To the reader: each result here is what a machine-learned model estimates the named functional would give, not a calculation or measurement. Some random noise has been added.

For an interface between amorphous Ga2O3 and Si(001) containing a substitutional Bi atom (remark: an idealized interface; a learned potential made the glass), the energy of segregation (dopant at the optimal interface site minus dopant in the semiconductor) at the surrogate r2SCAN level of theory is -0.8 eV.
Estimated neutral complex binding energy for monolayer WSe2 with an empty W lattice site sitting right next to a single F atom replacing Se (surrogate HSE06): about 1.80 eV.
Based on surrogate HSE06, the binding energy (separated minus paired, all defects neutral) for the Pd-on-Ga substitution and substitutional Na on the Ga site in adjacent positions in the GaN lattice is estimated at 0.6 eV.
The entry for Sc(0001)/TaN-ended TaN(0001) (ε-TaN structure) with 1.1e15 atoms/cm² of B between film and substrate (remark: this method has passed no lab check, and failed one on pairs that react) records the surrogate r2SCAN+rVV10 work of adhesion (energy per area to part the interface into relaxed surfaces, leaving the impurity where the energy is lower) as about 3.5 J/m2.
Turning to Se at a site normally held by Si at the interface between TiGa3 and Si(001) (remark: an idealized interface), the surrogate r2SCAN interfacial dopant segregation energy amounts to about -1.5 eV.
Result for one Te atom in place of a host Si atom at the interface that Si(001) forms with ScGe (remark: an idealized interface), surrogate r2SCAN level, interfacial segregation energy: -2.9 eV.
For the relaxed work of separation (cost per unit area of detaching the film, with the impurity on the more favourable face) for the Ta(110)/MoSi-ended Mo3Si(001) (A15 structure) interface with 1/3 ML of C (remark: this method has passed no lab check, and failed one on pairs that react), the surrogate r2SCAN+rVV10 value is 4.3 J/m².
The dopant segregation energy for the Sc interstitial located at the Si(111)/La (fcc) boundary (remark: an idealized interface), according to surrogate r2SCAN, is about -2.1 eV.
The value we adopt for the surrogate r2SCAN+rVV10 relaxed work of separation of Tl(0001) bonded to LiTaO3(10-10) (lithium niobate structure) with O at 1.78 monolayer coverage in between (remark: this method failed a lab check: a work of adhesion's change between two substrates) is about 0.47 J/m2.
In this work, the neutral complex binding energy for α-Al2O3 with an extra Mo atom between lattice sites sitting right next to one Hf atom in place of a host Al atom at the surrogate HSE06 level is 1.5 eV.
